Hf1 Na2 Pb3 S6 (P1) by ML-r2SCAN shifted to the HSE06 gap -> predicted E_onset − Eg 0.384 eV